# Learned estimates of DFT results for possibly hypothetical materials

We ran ML-r²SCAN on Al4InGa4Cu2BiSe16 [P21/c] (remark: without LO-TO splitting) and found that its highest-frequency Γ mode without LO–TO splitting is 398 cm-1.
We ran ML-r2SCAN+U on triclinic LaYTi2Nb12Cu6O39 [No. 2] (remark: without LO-TO splitting) and found that its highest-frequency Γ mode without LO–TO splitting is 839 cm-1.
When orthorhombic Mg3As2O8 [No. 64] is calculated with ML-r²SCAN (remark: without LO-TO splitting), the highest-frequency Γ mode without LO–TO splitting is 907 cm-1.
When orthorhombic MnNi4Mo7C2 [No. 63] is calculated with ML-r²SCAN (remark: without LO-TO splitting), the highest-frequency Γ mode without LO–TO splitting is 646 cm-1.
When Ba2ZnSbAs [Cmc21] is calculated with ML-r2SCAN+rVV10 (remark: without LO-TO splitting), the highest-frequency Γ mode without LO–TO splitting is 206 cm-1.
We ran ML-r2SCAN+rVV10 on trigonal AgGaP2Te6 [No. 164] (remark: without LO-TO splitting) and found that its highest-frequency Γ mode without LO–TO splitting is 382 cm-1.
We ran ML-r²SCAN on trigonal Ca2PdF6 [No. 162] (remark: without LO-TO splitting) and found that its highest-frequency Γ mode without LO–TO splitting is 456 cm-1.
When orthorhombic Sr(N3)2 (strontium azide) [No. 70] is calculated with ML-r2SCANh (remark: without LO-TO splitting), the highest-frequency Γ mode without LO–TO splitting is 2203 cm-1.
We ran ML-r²SCAN on Ba2ZnBiAs [P21/m] (remark: without LO-TO splitting) and found that its highest-frequency Γ mode without LO–TO splitting is 248 cm-1.
We ran ML-HSE06 on monoclinic ordered Cs0.5Rb1.5MoO4 [No. 12] (remark: without LO-TO splitting) and found that its highest-frequency Γ mode without LO–TO splitting is 935 cm-1.
When triclinic Bi2Cu(MoO4)2(TeO3)2 [No. 2] is calculated with ML-r²SCAN (remark: without LO-TO splitting), the highest-frequency Γ mode without LO–TO splitting is 915 cm-1.
We ran ML-r2SCAN+U on rhombohedral AgLiNi(PO4)F [No. 146] (remark: without LO-TO splitting) and found that its highest-frequency Γ mode without LO–TO splitting is 1058 cm-1.
We ran ML-r2SCAN+rVV10 on orthorhombic CsKTiHgS4 [No. 63] (remark: without LO-TO splitting) and found that its highest-frequency Γ mode without LO–TO splitting is 455 cm-1.
When HgGaSbS [R3m] is calculated with ML-r2SCAN+rVV10 (remark: without LO-TO splitting), the highest-frequency Γ mode without LO–TO splitting is 315 cm-1.
We ran ML-r2SCAN+U on rhombohedral K4CdNi3F12 [No. 166] (remark: without LO-TO splitting) and found that its highest-frequency Γ mode without LO–TO splitting is 525 cm-1.
When monoclinic MnBaS3 [No. 11] is calculated with ML-r2SCAN+rVV10 (remark: without LO-TO splitting), the highest-frequency Γ mode without LO–TO splitting is 406 cm-1.